# Predictions of a model fitted to DFT for materials that may not exist (not first-principles results)

Formula & Symmetry & Case & Theory & Remark & Result \\
\hline
Sr$_{2}$YGaO$_{5}$ & #14 & - & ML-r2SCAN+U & - & lower limit of lattice thermal conductivity 1.11 W m⁻¹ K⁻¹ \\
Y$_{2}$AuZn$_{3}$Al$_{4}$ & #115 & - & ML-DFT (r2SCAN) & - & ε$_{2}$^inter(1.5 eV) 22.1 \\
Nb$_{12}$ThGa$_{3}$ & #164 & - & ML-DFT (r2SCAN) & - & N(E$_{F}$) with SOC 1.07 per eV per atom \\
Hf$_{3}$ZrO$_{8}$ & #1 & point defect Te$_{O}$ & ML-r2SCAN with HSE06 band edges & further charges may be stable & (−/0) thermodynamic transition level below the conduction band edge 1.43 eV \\
TiMnAuP & #6 & - & ML-DFT (r2SCAN) & - & vibrational free energy F$_{vib}$ at T = 600 K -141 meV atom⁻¹ \\
ZnPd$_{2}$F$_{6}$ & #136 & - & ML-DFT (r2SCAN) & - & predicted derivative of the smallest direct gap with respect to ln V -0.06 eV \\
CdTa2Ir9 & P4/mmm & - & ML-DFT (r2SCAN) & - & ε$_{2}$^inter(2 eV) 29.3 \\
Al3 Bi1 O6 & P6₃/mcm & - & ML-r2SCAN+rVV10 & - & net magnetization 0.000 μ_B/atom \\
Ca16La21In5Ni14Sn & P-1 & - & ML-DFT (r2SCAN) & - & ⟨ε$_{2}$^inter⟩ (800–2500 nm) 37.0 \\
Y2IrPd & Pmma & - & ML-DFT (r2SCAN) & - & ε$_{2}$^inter(1.5 eV) 18.8 \\
CuMg$_{7}$In$_{8}$F$_{40}$ & #2 & - & ML-DFT (r2SCAN) & - & longitudinal sound velocity v$_{L}$ 5.33 km s⁻¹ \\
BaCuSi & P-6m2 & - & ML-DFT (r2SCAN) & - & Debye temperature 242 K \\